## orthorhombic SiSe (Cmc21, orthorhombic)
ML-r2SCAN meta-GGA results
ε_elec from r2SCAN: 7.49

## C15H10BrFO2S (P-1)
ML-HSE06 hybrid DFT results
electronic part of the relative permittivity (εel): 3.01

## tetragonal BeMgTe2 (I-42d, tetragonal)
ML-r2SCAN meta-GGA results
ε_elec from r2SCAN: 5.99

## rhombohedral Te2S (R3m, rhombohedral)
ML-HSE06 hybrid DFT results
electronic part of the relative permittivity (εel): 18.5